film of I-42d AgGaSe2(110) on P2_1/c NdCuS2(110) by ML-r2SCAN+rVV10 (remark: this method failed a lab check) -> interface separation energy 0.73 J/m2
amorphous aluminum yttrium silicon oxynitride (Al0.44Y0.35Si0.21O0.959N0.431) by ML-HSE06 (remark: a learned potential made the glass) -> estimated band gap (tail states included) 4.14 eV
W0.63P0.32Pt0.05 glass by ML-r²SCAN (remark: a learned potential made the glass; the modulus is about 15% above a fully relaxed glass's) -> Young modulus 209 GPa
Li2CeYF8 [I-4, No. 82] by ML-r2SCAN+U -> electron effective mass m* 48 m0
ZnGaAlTe3Se [P1, No. 1], (001) face, from the bulk band edges by ML-r²SCAN -> IP 5.65 eV
HfSnO3 [R-3, No. 148], (0001) face, from the bulk band edges by ML-HSE06 -> IP 5.16 eV
TiGa5Ni8Ge7 [P4/mmm, No. 123] by ML-r²SCAN -> estimated band gap 0.00 eV
film of F-43m BN(110) on Pnma LaYO3(110) by ML-r2SCAN+rVV10 (remark: this method failed a lab check) -> interface separation energy 1.81 J/m2
In0.25Ga0.75P/Al0.875Ga0.125As0.9375P0.0625 on In0.25Ga0.75P(001) by ML-HSE06 + SOC (remark: this method failed a lab check) -> band offset VBM(In0.25Ga0.75P) − VBM(Al0.875Ga0.125As0.9375P0.0625) -0.04 eV
In0.75Al0.25As/InP on AlAs0.55Sb0.45(001) by ML-HSE06 + SOC (remark: this method failed a lab check) -> band offset CBM(InP) − CBM(In0.75Al0.25As) 0.12 eV
Nb3Al3In14Ir2Rh6 [C2/c], (11-1) surface by ML-RPBE -> Ead of C using RPBE 2.42 eV
a-Al0.8Lu0.2O1.5/InAlAs2 interface by ML-r2SCAN with hybrid band edges (remark: a learned potential made the glass; this method failed a lab check) -> band offset CBM(Al0.8Lu0.2O1.5) − CBM(InAlAs2) 1.88 eV